Crystal	Space group	Case	Functional	Remark	Result
R-3 ScCl3(0001) on R-3m NaTmS2(0001)	-	-	ML-r2SCAN+rVV10 with HSE06 band edges	4f levels left out	valence offset (film less substrate) -4.33 eV
Ru$_3$PbSn$_4$	R$\bar{3}$m	-	ML-r2SCAN	-	plasma energy in r2SCAN 3.20 eV
Fr$_2$KMn$_2$F$_7$	I4/mmm	-	ML-r2SCAN+U	-	hole mass 32.0 m_e
K2Mg3Ge2S8	Cmcm	-	ML-r2SCAN+rVV10	-	hole mass 1.78 m_e
I4/mmm In(101) on I-42m Cu2WS4(001)	-	-	ML-r2SCAN+rVV10	this method failed a lab check	work of separation 0.37 J/m²
NiTmSiO6	P42nm	-	ML-PBEsol+U	-	electronic permittivity 10.0
GeBN$_2$Cl(150) surface	Pca2$_1$	from the bulk band edges	ML-r2SCAN+rVV10	-	ionization energy 7.78 eV
Na6Li2AgSn4Pt3	C2	-	ML-PBEsol	-	phonon-limited resistivity at 300 K 30.3 μΩ cm
Fe$_3$Ru$_2$OsB$_3$(110) surface	P2/m	-	ML-r2SCAN	-	work function 4.66 eV
ML PtSe$_2$/Ni(100) interface	-	-	ML-r2SCAN+rVV10	-	unrelaxed work of separation 1.83 J/m²
La4Rh3 on AlGaN2(10-10)	-	-	ML-r2SCAN with HSE06 band edges	this method failed a lab check	electron barrier 1.86 eV
Lu$_2$O$_3$(110) surface	C2/m	from the bulk band edges	ML-r2SCAN	-	ionization energy 5.45 eV
Ca$_3$Sc$_2$Ge$_5$(310) surface	Pnma	-	ML-r2SCAN	-	work function 3.39 eV
NbW$_2$	P$\bar{3}$m1	-	ML-r2SCAN	-	phonon-limited resistivity at 300 K 4.8 μΩ cm
KLiPuS$_3$	Cmcm	-	ML-r2SCAN+rVV10	-	bulk modulus 33.8 GPa
Sc$_4$Ni$_9$Bi$_8$Pt$_3$	Pc	-	ML-r2SCAN	-	plasma frequency 2.55 eV
SrV$_8$O$_{18}$	I$\bar{4}$	-	ML-r2SCAN+U+rVV10	-	bulk modulus 68 GPa
Hf$_2$NiIr	P4/mmm	-	ML-r2SCAN	-	estimated band gap 0.00 eV
Ba3Sc2O5Te	P63mc	Sc on Ba's site, in the growth that favours it most	ML-r2SCAN with HSE06 band edges	further charges may be stable	formation energy with Fermi level in mid gap 1.37 eV
amorphous Al62Zr34Mg4 oxide	-	-	ML-r2SCAN+rVV10	a learned potential made the glass	Young's modulus 146 GPa
AlIn3Sb2P2	I-42d	-	ML-r2SCAN	without LO-TO splitting	highest zone-center phonon frequency 377 cm-1
RbAgO	I4/mmm	Ag vacancy	ML-r2SCAN+rVV10 with HSE06 band edges	further charges may be stable	transition level above valence band (0/-1) 1.25 eV
Zn$_3$Si$_2$SnP$_6$	P$\bar{1}$	point defect P$_{\mathrm{Zn}}$	ML-DD-RSH-CAM	further charges may be stable	transition level above valence band (0/-1) 1.44 eV
amorphous Si38Ba31Zr31 oxynitride with 23% N	-	-	ML-r2SCAN+rVV10	a learned potential made the glass	formation energy -2.86 eV/atom